Surrogate-model predictions

Ag(111) on V-ended VB2(0001) (aluminium diboride structure) by ML-r2SCAN+rVV10 (remark: this method has passed no lab check, and failed one on pairs that react) -> ideal work of separation 3.26 J/m^2
Pmc21 InGaN2(100) [wurtzite (11-20)] on Cmcm DyCl3(001) by ML-r2SCAN+rVV10 -> ideal work of separation 0.54 J/m^2
Hf$_3$Ge$_2$(110)/PtIn$_2$(110) interface by ML-r2SCAN+rVV10 -> ideal work of separation 2.83 J/m^2
HfB$_2$(11$\bar{2}$0)/SrZnO$_2$(100) interface by ML-r2SCAN+rVV10 (remark: this method failed a lab check: work of separation) -> ideal work of separation 2.66 J/m^2
Cmcm BaZnOS(011) on C2/m As2Te3(001) by ML-r2SCAN+rVV10 -> ideal work of separation 0.51 J/m^2
Ge(100)/Cu$_3$TaTe$_4$(100) interface by ML-r2SCAN+rVV10 -> ideal work of separation 0.79 J/m^2
Tm$_2$O$_2$S(01$\bar{1}$1)/KLaO$_2$(10$\bar{1}$4) interface by ML-r2SCAN+rVV10 -> ideal work of separation 0.95 J/m^2
Fm-3m Cu(100) on R-3m RbNdS2(10-11) by ML-r2SCAN+rVV10 (remark: this method failed a lab check: work of separation) -> ideal work of separation 0.71 J/m^2
interface between Pt(001) and 4H-type SiC(10$\bar{1}$0) by ML-r2SCAN+rVV10 (remark: this method failed its lab check) -> ideal work of separation 3.99 J/m^2
Ta$_4$N$_5$(001)/β-W(100) interface by ML-r2SCAN+rVV10 -> ideal work of separation 4.78 J/m^2
Pnma BaCeO3(001) on P42/mnm MgF2(100) by ML-r2SCAN+rVV10 -> ideal work of separation 1.07 J/m^2
TaB(010)/PdTe(10$\bar{1}$0) interface by ML-r2SCAN+rVV10 -> ideal work of separation 3.52 J/m^2